Output of a DFT surrogate for real and hypothetical materials (not calculations)

ML-r²SCAN+rVV10 with HSE06 band edges run on S₂O₅ (001) [P2₁] covered by orthorhombic BaAg₂ (112) (remark: this method failed a lab check) finished: Schottky barrier to the conduction band = 1.4 eV
ML-DD-RSH-CAM run on Ga3AlAs4 [P-43m], Mg on Al's site (remark: further charges may be stable) finished: acceptor ionization energy (-/0) = 0.0 eV